Surrogate-model predictions

| crystal | functional | remark | result |
|---|---|---|---|
| BaMoO4(001) [I41/a] covered by TaN(10-10) [P-6m2] | surrogate r²SCAN+rVV10 | this method failed a lab check: work of separation | work of separation (WoS) 0.96 J m⁻² |
| Ca(001) on MoN(0001) (δ-MoN structure) | surrogate r²SCAN+rVV10 | this method has passed no lab check, and failed one on pairs that react | interfacial cleavage energy 3.02 J m⁻² |
| Si3Ge(112) [P-4m2] [diamond structure (110)] covered by W(110) [Im-3m] | surrogate r²SCAN+rVV10 | this method failed a lab check: work of separation | work of separation (WoS) 4 J m⁻² |
| Pd(001) on Nb2C(0001) (anti-CdI2 structure) | surrogate r²SCAN+rVV10 | this method has passed no lab check, and failed one on pairs that react | interfacial cleavage energy 5.61 J m⁻² |
| YSi2(10-10) [P6/mmm] covered by TiSi2(010) [Cmcm] | surrogate r²SCAN+rVV10 | - | work of separation (WoS) 2.49 J m⁻² |
| SrZn2P2(10-11) [P-3m1] covered by NdS2(100) [P21/c] | surrogate r²SCAN+rVV10 | - | work of separation (WoS) 0.87 J m⁻² |
| Ce(111)–TiSi-terminated Ti5Si3(0001) interface | surrogate r²SCAN+rVV10 | this method has passed no lab check, and failed one on pairs that react | interfacial cleavage energy 2.72 J m⁻² |
| Pna21 MgGeN2(120) on C2/c BiVO4(110) | surrogate r²SCAN+rVV10 | - | work of separation (WoS) 1.54 J m⁻² |
| Fm-3m Au(100) on P-3m1 Ag2F(10-10) | surrogate r²SCAN+rVV10 | - | work of separation (WoS) 1.81 J m⁻² |
| CsN3(110) [I4/mcm] covered by LaNi2(110) [Fd-3m] | surrogate r²SCAN+rVV10 | this method failed a lab check: work of separation | work of separation (WoS) 0.43 J m⁻² |
| SrBiO3(011) [P21/c] covered by NaBr(110) [Fm-3m] | surrogate r²SCAN+rVV10 | - | work of separation (WoS) 0.55 J m⁻² |
| AlN(11-20) [P63mc] covered by HfSi2(001) [Cmcm] | surrogate r²SCAN+rVV10 | this method failed a lab check: work of separation | work of separation (WoS) 2.03 J m⁻² |
| I4/mmm BaO2(110) on P-3m1 La2O2Se(0001) | surrogate r²SCAN+rVV10 | - | work of separation (WoS) 0.67 J m⁻² |
| Cmcm CaTi2O4(001) on Fm-3m Co(110) | surrogate r²SCAN+rVV10 | - | work of separation (WoS) 2.45 J m⁻² |
| Pm-3m Ti3AlC(100) on Pbam PbZrO3(001) | surrogate r²SCAN+rVV10 | this method failed a lab check: work of separation | work of separation (WoS) 3.41 J m⁻² |
| Fd-3m Si(110) on R-3m Bi2Te2S(0001) | surrogate r²SCAN+rVV10 | - | work of separation (WoS) 0.38 J m⁻² |
| BaAgP(10-10) [P63/mmc] covered by GaSb(110) [F-43m] | surrogate r²SCAN+rVV10 | - | work of separation (WoS) 0.74 J m⁻² |
| Rh(111) [Fm-3m] covered by NbSi2(10-11) [P6222] | surrogate r²SCAN+rVV10 | - | work of separation (WoS) 4.74 J m⁻² |
| Pm-3m LaZn(110) on Pm-3m ErMg(111) | surrogate r²SCAN+rVV10 | - | work of separation (WoS) 1.98 J m⁻² |
| Cr3C2(001) [Pnma] covered by SrMg(110) [Pm-3m] | surrogate r²SCAN+rVV10 | - | work of separation (WoS) 2.13 J m⁻² |
| ZrO2(110) [Fm-3m] covered by NdAlO3(10-14) [R-3c] | surrogate r²SCAN+rVV10 | - | work of separation (WoS) 2.05 J m⁻² |
| Cu3Au(111)–Ti5Si3(10−10) interface | surrogate r²SCAN+rVV10 | this method has passed no lab check, and failed one on pairs that react | interfacial cleavage energy 3.23 J m⁻² |
| CdSe(100) [F-43m] covered by TaAs(001) [I41md] | surrogate r²SCAN+rVV10 | this method failed a lab check: work of separation | work of separation (WoS) 2.27 J m⁻² |
| Pm-3m TbZn(100) on Pbcn Mo2C(111) | surrogate r²SCAN+rVV10 | - | work of separation (WoS) 3.92 J m⁻² |